Machine-learning estimates, not calculations

{"formula": "rutile SnO2", "case": "Mg on Sn's site next to interstitial H", "xc": "surrogate HSE06", "binding energy for Mg_Sn(-1) + H_i(+1) → Mg_Sn–H_i(0) [eV]": 1.06}
{"formula": "polar orthorhombic HfO2", "case": "Si_Hf-Be_i complex", "xc": "ML-HSE06", "charge-neutral pair binding energy [eV]": 1.7}